Surrogate-model predictions

ScAlN2(110) [wurtzite (10-10)] covered by tetragonal MoO2(100) | estimated r²SCAN+rVV10 (remark: this method failed a lab check: work of separation) | ideal work of separation: 2.2 J/m²
Pmmn Cu3Al(100) on Fm-3m Co2FeAl(110) | estimated r²SCAN+rVV10 | ideal work of separation: 3.5 J/m²
MgCu2(110) covered by Ti2Se(100) | estimated r²SCAN+rVV10 | ideal work of separation: 2.9 J/m²
ThRh3(100) covered by PtTe2(0001) | estimated r²SCAN+rVV10 | ideal work of separation: 2.5 J/m²